Q: What does ML-r²SCAN give for Rb2LiRhF6 (No. 12)?
A: The ε(0) is 6.5.

Task: estimate the ML-r²SCAN result for the (110) surface of FeVGa2 (No. 225).
Answer: surface energy σ 1.3 J/m2

Task: estimate the ML-r²SCAN result for CsRbPdTeO5 (No. 11).
Answer: predicted energy gap 2.1 eV

Q: What does ML-r²SCAN give for the (120) surface of La3BiS6 (No. 31) (from the bulk band edges)?
A: The ionization energy is 5.5 eV.